## As2 O9 Sn2 Ti1 in No. 9
ML-r2SCAN results
shear modulus: 29.7 GPa

## N3 Tb4 Y1 in No. 166
ML-r2SCAN results
shear modulus: 47.1 GPa

## Cs4MgGeTeS4 in P-1
ML-r²SCAN+rVV10 results
shear modulus: 6.6 GPa

## Ca4AlGa7Co15Ru2 in R-3m
ML-r2SCAN results
shear modulus: 54 GPa

## Cu1 Ga4 Ir1 Y2 in No. 38
ML-r2SCAN results
shear modulus: 57 GPa

## Ti6CrSn24Mo3N2 in R3m
ML-r2SCAN results
shear modulus: 39.0 GPa

## Ag2 Er3 Ga9 in No. 221
ML-PBEsol results
shear modulus: 43.8 GPa

## SbCNH2S2 in No. 19
ML-r2SCAN results
shear modulus: 7.1 GPa